ML-r2SCAN gives a (1 1 0)-oriented surface of Hf2CdO5 (space group Cmcm) an ionization potential of 6.52 eV.
ML-r2SCAN predicts that a (0 0 1)-oriented surface of WSnTiO7 (space group P21) has an ionization potential of 8.25 eV.
ML-r2SCAN predicts that a (1 0 5)-oriented surface of Sc2Hg2Ba3P2O5 (space group I4/mmm) has an ionization potential of 2.97 eV.
ML-r2SCAN+D4 predicts that the (001) surface of SiO2 (space group P21/m) has an ionization potential of 8.34 eV.
ML-r2SCAN gives a (0 0 1)-oriented surface of monoclinic strontium monoaluminate an ionization potential of 5.49 eV.
ML-r2SCAN+rVV10 predicts that a (1 1 0)-oriented surface of Sc2TlRbSe4 (space group P4/mcc) has an ionization potential of 4.35 eV.
ML-r2SCAN+rVV10 predicts that a (10-11)-oriented surface of titania (space group P3121) has an ionization potential of 8.18 eV.
ML-r2SCAN+rVV10 gives a (1 0 0)-oriented surface of In5TlSe8 (space group C2/m) an ionization potential of 5.95 eV.
ML-r2SCAN predicts that a (1 5 0)-oriented surface of RuGa2O5 (space group Cmcm) has an ionization potential of 5.61 eV.
ML-r2SCAN+rVV10 predicts that a (1 0 1)-oriented surface of VZrGaBi2O9 (space group P1) has an ionization potential of 6.38 eV.
ML-r2SCAN+rVV10 gives a (1 1 0)-oriented surface of TiK2Sb2S6 (space group P21) an ionization potential of 4.85 eV.
ML-r2SCAN+D4 gives a (1 0 0)-oriented surface of BaSbSe (space group C2/m) an ionization potential of 4.04 eV.
ML-r2SCAN+rVV10 gives a (0 0 1)-oriented surface of GeLiI2 (space group P2/m) an ionization potential of 5.44 eV.
ML-r2SCAN+rVV10 predicts that a (01-11)-oriented surface of Cd2BaSb2 (space group P-3m1) has an ionization potential of 3.89 eV.
ML-r2SCAN predicts that a (10-12)-oriented surface of GaLiC (space group P63mc) has an ionization potential of 3.37 eV.
ML-r2SCAN gives the (10-12) surface of CaTa2O6 (space group P63/mcm) an ionization potential of 7.35 eV.